Output of a DFT surrogate for materials that may not exist (not simulated directly).

Formula	Space group	System	Functional	Remark	Result
Fe7As	Fm-3m	-	ML-DFT (r2SCAN)	-	shear modulus μ 60 GPa
YMn5Al13Ni2	C2/m	-	ML-r²SCAN+rVV10	-	bulk elastic modulus 103 GPa
Ra7W16SbO48	P1	-	ML-hybrid DFT (HSE06)	-	estimated electronic band gap 1.5 eV
AuCu on 4H-SiC(000-1)	-	-	ML-r²SCAN with HSE06 band edges	this method failed a lab check	electron barrier height 1.3 eV
RaBiTeO6	P-31c	-	ML-DFT (r2SCAN)	-	bulk elastic modulus 78 GPa
CsAs3HN3	I4cm	-	ML-DFT (r2SCAN)	-	estimated electronic band gap 2.0 eV
AgPd(SO4)2	C2/m	(112) surface, from the bulk band edges	ML-DFT (r2SCAN)	-	E_vac − E_VBM 7.5 eV
In3AsTe3	Cm	-	ML-DFT (r2SCAN)	-	ε∞ (r2SCAN) 11
LiCl·H2O	Cmcm	F on O's site	ML-r²SCAN with HSE06 band edges	further charges may be stable	(+/0) defect level above the top of the valence band 3.2 eV
Ca2Al2O5	Fmmm	Cl_{O}	ML-r²SCAN with HSE06 band edges	further charges may be stable	(0/-) defect level above the top of the valence band 4.7 eV
MoS2	R3m	Cl_{i}	an ML model of the study of a defect (r²SCAN+rVV10, against HSE06's band edges)	further charges may be stable	defect formation energy E_f (EF at midgap, most favorable chemical potentials) 4.2 eV
Li4MgSeO6	C2	H_{i}, in the growth that favours it most	ML-r²SCAN with HSE06 band edges	further charges may be stable	defect formation energy E^f for a mid-gap Fermi level 0.7 eV